Machine-learning estimates, not calculations

ML-estimated r2SCAN+rVV10 run on P63/mcm Sc5Ge3(0001) on P42/mnm ZnF2(100) (remark: this method failed a lab check: work of separation) finished: interfacial work of separation = 1.8 J/m²